Properties predicted by machine learning for real and hypothetical materials (not calculations)

At the ML-r²SCAN level, WN2 (P-6m2) shows a maximum thickness-shear electromechanical coupling coefficient k² of 2 %. At the ML-r2SCAN and HSE06 level, Ca₂GdCu₂GaO₇ (Ima2) shows a maximum thickness-shear electromechanical coupling coefficient k² of 1 %. At the ML-r2SCAN+rVV10 and r2SCAN level, MnGa₂Te₃Se (P1) shows a maximum thickness-shear electromechanical coupling coefficient k² of 0 %. According to ML-r2SCAN+rVV10 and r2SCAN, Rb2Se3 (Cmc21) has a maximum thickness-shear electromechanical coupling coefficient k² of 2 %. At the ML-r²SCAN level, Cs₂TaCdCu₃Te₃S₃ (R3m) shows a maximum thickness-shear electromechanical coupling coefficient k² of 1 %. At the ML-r2SCAN+rVV10 and r2SCAN level, Sr₄SbNO (I4mm) shows a maximum thickness-shear electromechanical coupling coefficient k² of 4 %. According to ML-r2SCAN+U and HSE06, CrFe₈O₁₅ (P1) has a maximum thickness-shear electromechanical coupling coefficient k² of 1 %. According to ML-r2SCAN+rVV10 and r2SCAN, La₃Zn₄Ag₃Te₄Se₆ (P2₁) has a maximum thickness-shear electromechanical coupling coefficient k² of 1 %. At the ML-r2SCAN+rVV10 and r2SCAN level, Ba₂MgAsSb (Cmc2₁) shows a maximum thickness-shear electromechanical coupling coefficient k² of 6 %. At the ML-r²SCAN level, HgZn₂Se₃ (Cc) shows a maximum thickness-shear electromechanical coupling coefficient k² of 1 %. At the ML-r²SCAN level, AgGaTeS (Cc) shows a maximum thickness-shear electromechanical coupling coefficient k² of 2 %. At the ML-r2SCAN+rVV10 and HSE06 level, Mg4BeS5 (I-4) shows a maximum thickness-shear electromechanical coupling coefficient k² of 3 %.